Surrogate-model predictions

## monoclinic hafnium oxide in P2₁/c, #14, Lu dopant on a Hf site complexed with a Fe dopant on a Hf site (Lu_{Hf}–Fe_{Hf})
ML-predicted hybrid DFT (HSE06) results
E_b for Fe_{Hf}⁺¹ + Lu_{Hf}⁰ -> (Fe_{Hf}–Lu_{Hf})⁺¹ (isolated defects minus complex): 0.4 eV

## 4H-silicon carbide, O dopant on a Si site complexed with a F dopant on a C site (O_{Si}–F_{C})
ML-estimated hybrid DFT (HSE06) results
E_b for F_{C}⁺¹ + O_{Si}⁰ -> (F_{C}–O_{Si})⁺¹ (isolated defects minus complex): 3.15 eV

## monoclinic zirconia in P2₁/c, #14, Ni interstitial complexed with a Ge dopant on a Zr site (Niᵢ–Ge_{Zr})
ML-predicted hybrid DFT (HSE06) results
E_b for Ge_{Zr}⁻² + Niᵢ⁰ -> (Ge_{Zr}–Niᵢ)⁻² (isolated defects minus complex): 0.76 eV

## wurtzite gallium nitride, Li interstitial complexed with the Li interstitial (Liᵢ–Liᵢ)
surrogate hybrid DFT (HSE06) results
E_b for Liᵢ⁺¹ + Liᵢ⁺¹ -> (Liᵢ–Liᵢ)⁺² (isolated defects minus complex): -0.29 eV